# Approximate values from a learned model for materials that may not exist

When the Zn0.875Mg0.125S0.0625Te0.9375–In0.75Al0.1875Ga0.0625As heterointerface, coherently strained to (001)-oriented AlSb is calculated with ML-HSE06 + SOC (remark: this method failed a lab check), the conduction band offset (In0.75Al0.1875Ga0.0625As relative to Zn0.875Mg0.125S0.0625Te0.9375) is -1.25 eV.